compound	symmetry	case	method	remark	result
orthorhombic PtCuLa2Ge4	Amm2	-	ML-DFT-r2SCAN	-	G-modulus 48 GPa
Zr3Ga2 on In2AsP(110)	-	-	ML-DFT-r2SCAN	-	interface energy -0.5 J/m^2
HfSnMoTe6	Pm	(011) surface	ML-r2SCAN+rVV10	-	surface energy σ 0.3 J/m^2
monoclinic BaGe2Sb2O8	Cm	-	ML-DFT-r2SCAN	-	static ε_r 11
monoclinic In2Li5SbTe2Se2S4	P2	-	ML-r2SCAN+rVV10	-	G-modulus 13 GPa
Yb/3C-SiC(110) Schottky contact	-	-	ML-r2SCAN with HSE06 band edges	this method failed a lab check	barrier height Φ_Bn 0.7 eV
SrHCl(001)/cubic CdS(110) stack	-	-	ML-r2SCAN+rVV10 with HSE06 band edges	-	VBO (film relative to the substrate) -0.5 eV
rhombohedral NiPdSb2	R3m	-	ML-r2SCAN, from the Fermi surface	-	directionally averaged Drude plasma energy 6.2 eV